A fitted model's guesses:

## BaBe$_4$BiLaNi$_2$O$_{11}$ (space group C2/m)
ML-r2SCAN+U results
shear modulus G: 77 GPa

## Al$_3$RuY$_3$ (space group P1)
ML-r2SCAN meta-GGA results
shear modulus G: 34.2 GPa

## Ni$_3$S$_4$Ta (space group P$\bar{4}$3m)
ML-r2SCAN meta-GGA results
shear modulus G: 23.1 GPa

## CsErSiS4 (space group P212121)
ML-r2SCAN+rVV10 results
shear modulus G: 16.0 GPa